# A fitted model's guesses for known or invented materials (not first-principles results)

When substitutional rhenium on the selenium site in gallium selenide (GaSe) [P6_3/mmc, #194] is calculated with ML-HSE06 (remark: further charges may be stable), the acceptor ionization energy (0/−1) is 0.7 eV.
When zinc on the selenium site in LiTlZnSe2 [C2/m, #12] is calculated with ML-r2SCAN with HSE06 band edges (remark: further charges may be stable), the acceptor ionization energy (0/−1) is 1.6 eV.
We ran ML-HSE06 on substitutional indium on the aluminum site in Ga2AlN3 [Imm2, #44] (remark: further charges may be stable) and found that its acceptor ionization energy (0/−1) is 4.3 eV.
When the iodine vacancy in O10H14Au2I2N4Se2 [P2_1/c, #14] is calculated with ML-r2SCAN+rVV10 with HSE06 band edges (remark: further charges may be stable), the acceptor ionization energy (0/−1) is 1.9 eV.
We ran ML-r2SCAN with HSE06 band edges on substitutional sulfur on the fluorine site in CsAu2F7 [C2/c, #15] (remark: further charges may be stable) and found that its acceptor ionization energy (0/−1) is 3.1 eV.
When substitutional magnesium on the antimony site in ordered InSb0.5P0.5 [I-42d, #122] is calculated with ML-DD-RSH-CAM (remark: further charges may be stable), the acceptor ionization energy (0/−1) is 0.3 eV.
When the selenium vacancy in Al3Ag3Pb2Se3S9 [P-1, #2] is calculated with ML-HSE06 (remark: further charges may be stable), the acceptor ionization energy (0/−1) is 1.1 eV.
We ran ML-r2SCAN+rVV10 with HSE06 band edges on substitutional arsenic on the sulfur site in NbS4 [C2/c, #15] (remark: further charges may be stable) and found that its acceptor ionization energy (0/−1) is 0.7 eV.
We ran ML-HSE06 on substitutional gallium on the zinc site in ZnAlSbS [R3m, #160] (remark: further charges may be stable) and found that its acceptor ionization energy (0/−1) is 0.9 eV.
When substitutional vanadium on the silicon site in lanthanum oxyorthosilicate (La2SiO5) [C2/c, #15] is calculated with ML-DD-RSH-CAM (remark: further charges may be stable), the acceptor ionization energy (0/−1) is 5.0 eV.
We ran ML-HSE06 on N on Se's site in LiGaSe2 [I-42d] (remark: further charges may be stable) and found that its acceptor ionization energy (0/−1) is 0.7 eV.
We ran ML-r2SCAN with HSE06 band edges on the germanium vacancy in Zn2GeSiN4 [I-4, #82] (remark: further charges may be stable) and found that its acceptor ionization energy (0/−1) is 2.2 eV.
We ran ML-HSE06 on substitutional beryllium on the aluminum site in ordered Sc0.5Al0.5N [Pmc2_1, #26] (remark: further charges may be stable) and found that its acceptor ionization energy (0/−1) is 0.7 eV.
When N on S's site in SrS [Fm-3m] is calculated with ML-HSE06 (remark: further charges may be stable), the acceptor ionization energy (0/−1) is 1.8 eV.
We ran ML-HSE06 on Ag vacancy in TlAg6Cu6Al11S24 [P1] (remark: further charges may be stable) and found that its acceptor ionization energy (0/−1) is 0.2 eV.
We ran ML-r2SCAN with HSE06 band edges on In vacancy in InP [P63mc] (remark: further charges may be stable) and found that its acceptor ionization energy (0/−1) is 0.9 eV.
We ran ML-r2SCAN+rVV10 with HSE06 band edges on substitutional nitrogen on the oxygen site in KNaPrTaO5 [P4/nmm, #129] (remark: further charges may be stable; 4f levels left out) and found that its acceptor ionization energy (0/−1) is 1.9 eV.
We ran ML-HSE06 on the nitrogen self-interstitial in Ca2AsC4N3O4 [C2, #5] (remark: further charges may be stable) and found that its acceptor ionization energy (0/−1) is 2.0 eV.
We ran ML-HSE06 on substitutional iodine on the sulfur site in Pt2SnS6 [C2/m, #12] (remark: further charges may be stable) and found that its acceptor ionization energy (0/−1) is 2.0 eV.
We ran ML-HSE06 on substitutional boron on the nitrogen site in BaMg3TiN4 [Cm, #8] (remark: further charges may be stable) and found that its acceptor ionization energy (0/−1) is 1.8 eV.
When substitutional arsenic on the oxygen site in calcium sulfate (CaSO4) [Cmcm, #63] is calculated with ML-HSE06 (remark: further charges may be stable), the acceptor ionization energy (0/−1) is 4.4 eV.
We ran ML-r2SCAN+rVV10 with HSE06 band edges on substitutional gold on the selenium site in CdIn4P4Se [R3m, #160] (remark: further charges may be stable) and found that its acceptor ionization energy (0/−1) is 0.6 eV.
When C on O's site in LaInO3 [Pnma] is calculated with ML-HSE06 (remark: further charges may be stable), the acceptor ionization energy (0/−1) is 3.0 eV.
When O on Au's site in SrAu2O2 [I41/amd] is calculated with ML-r2SCAN with HSE06 band edges (remark: further charges may be stable), the acceptor ionization energy (0/−1) is 0.7 eV.